Estimated by a model fitted to DFT

Formula & Functional & Remark & Ideal work of separation [J/m^2] \\
\hline
Pm-3m TiIr3(110) on Fm-3m BaS(100) & ML-r2SCAN+rVV10 & this method failed a lab check: work of separation & 1.49 \\
film of face-centered cubic Al(111) on rhombohedral TlBiS$_2$(10$\bar{1}$4) & ML-r2SCAN+rVV10 & this method failed a lab check: work of separation & 0.91 \\